At the ML model of a dielectric-dependent hybrid with spin–orbit coupling level, the junction between β-In0.5Ga1.5O3 and β-Al0.5Ga1.5O3, strained to β-Al0.5Ga1.5O3 (010) (remark: this method failed a lab check) shows an Ec(β-Al0.5Ga1.5O3) - Ec(β-In0.5Ga1.5O3) of 1.05 eV. According to ML-r2SCAN, CaMg8CuO10 (Pna21) (at 300 K) has a lattice thermal conductivity κl in the absence of isotopic disorder of 8.7 W/mK. At the ML-r2SCAN+rVV10 with HSE06 band edges level, I41md NbP(001) on Fm-3m MgO(100), fit 2 (remark: this method failed a lab check) shows a Schottky barrier Φn of 2.42 eV. At the ML-r2SCAN+rVV10 and HSE06 level, Mg3TeSe2 (Cmcm) shows a static dielectric constant of 14.8. At the ML-r2SCAN and r2SCAN+rVV10 level, S2O3F2 (P-1) shows a static dielectric constant of 4.31. At the ML-r2SCAN+rVV10 with HSE06 band edges level, cubic CoSi(110)/tetragonal XeF2(101) (remark: this method failed a lab check) shows a Schottky barrier Φn of 1.28 eV. According to ML-r2SCAN, InAuBa (P4mm) (remark: without LO-TO splitting) has a highest optical phonon frequency at Γ of 126 cm⁻¹. According to ML-r2SCAN+rVV10, Y3CaNa3Te7 (R3m) has an estimated energy gap of 1.36 eV. At the ML-r2SCAN level, a neutral Na vacancy in NaAuGe (Imm2) (Na-rich) shows a formation energy E_f of 1.50 eV. At the ML-DD-r2SCANH with spin-orbit coupling level, Hg2HfLi2Ba4Rb2Te10 (I222) shows an estimated energy gap of 2.05 eV. At the ML-HSE06 level, TaBi3O7 (P21) (remark: without LO-TO splitting) shows a highest optical phonon frequency at Γ of 859 cm⁻¹. According to ML-HSEsol, CdSr2O2Br2 (C2/m) has a high-frequency dielectric constant of 3.45.